crystal & symmetry & functional & optical dielectric constant \\
\hline
tetragonal GaP$_2$S$_3$Se$_6$ & P$\bar{4}$2$_1$m, No. 113 & ML-r2SCAN and r2SCAN+rVV10 & 5.90 \\
hexagonal AuLa$_3$S$_7$Zn & P6$_3$, No. 173 & ML-HSE06 & 6.71 \\